compound	functional	interfacial dipole shift [eV]
BaMg$_{2}$As$_{2}$(0001) on top of HgCdTe$_{2}$(001) [zincblende (100)]	ML-r2SCAN+rVV10	-0.63
Immm V3B4(001) on P-4m2 AlInAs2(100) [zincblende (110)]	ML-r2SCAN+rVV10	-0.48
HfRu(100) on top of trigonal SiO$_{2}$(10$\bar{1}$0)	ML-r2SCAN+rVV10	-1.69
I41md NbAs(001) on Imma Zn2SnO4(001) [spinel (100)]	ML-r2SCAN+rVV10	0.21
P6/mmm LaCu2(0001) on I-42m Cu2HgSiTe4(103)	ML-r2SCAN+rVV10	-0.93
CaCrO4 (100)/Cs2PtCl6 (111) interface	ML-r2SCAN+rVV10	0.68
SrO(100) on top of PbSe(111)	ML-r2SCAN+rVV10	-1.25
ZnSe(110) on top of GaP(100)	ML-r2SCAN+rVV10	-0.07
ε-GaSe(0001) on top of Sb$_{2}$Te$_{3}$(0001)	ML-r2SCAN+rVV10	0.00
TmN(100) on top of SnO$_{2}$(110)	ML-r2SCAN+rVV10	-2.17
SrMoO$_{4}$(001) on top of LiO(10$\bar{1}$0)	ML-r2SCAN+rVV10	0.99
P4/mmm TiAl(101) on F-43m VFeSb(100)	ML-r2SCAN+rVV10	0.63
tetragonal GeO$_{2}$(110) on top of KSmS$_{2}$(10$\bar{1}$4)	ML-r2SCAN+rVV10	1.57
Si$_{3}$Ge(112) [diamond structure (110)] on top of TaVO$_{5}$(100)	ML-r2SCAN+rVV10	-0.94
ErNiSb(110) on top of CsBr(110)	ML-r2SCAN+rVV10	2.11
Rb$_{2}$O(111) on top of cubic ZrO$_{2}$(110)	ML-r2SCAN+rVV10	-1.87